Estimates, from a fitted model

Table. ML-estimated bandgap [eV].
Ba2CoO3: 1.59
Ge2TeS (#62): 0.88
Ag1.85Cu0.15In2SiTe6: 1.09
Cu13Ge3MoO16: 1.76
Li2SmNO5: 4.23
MgK6S4: 3.05
ZrC2O2N2: 3.84
Cu2TeCl6: 2.30
Zn1.8Pd0.2NCl: 2.19
Na1.75Li0.25CO3 (#12): 6.10
Ga2ZnSSe3: 2.75
As2PbSe4: 1.18
Cs2CdSi2Se6: 2.75
Al0.08Ga0.92I3O9: 4.01
KEuSi0.3Ge0.7S4: 1.74
InAlTeSe2: 2.09
RbY0.95Ga0.05Te2O6: 3.64
GeOSe (P3121): 3.08
SrErCuSe0.9S2.1: 2.35
NbRhSr2O6: 1.94
MoS1.3Se0.7 (#194): 1.77
CdNa2GeS4: 2.93
CdC2O2N2: 4.67
Tb0.06Nd0.94PdBi: 0.09